| Compound | Symmetry | Functional | Formation energy per atom [eV/atom] |
|---|---|---|---|
| Sr12GaZn6 | Im-3 | ML-r2SCAN | -0.13 |
| La₂AuZn₄Ge₃ | No. 115 | ML-r2SCAN | -0.57 |